Estimates, from a fitted model

ML-estimated volume modulus [gigapascals]:
Ga₂S₀.₈Te₄.₂: 27.0
Sn₉Co₃Ti₄: 110
Au₅InCe₂: 95
FeTb₄S₇: 76
Rb2NaAl6Cl21: 10.6
AlI₃O₉: 37.1
BiSmO₃ (C2/m, no. 12): 80
Sr₂SbO₄ (I4/mmm, no. 139): 128